Estimates, from a fitted model

We note that Rb2Cs2B10O17 has an ML-estimated band gap of 6.36 eV.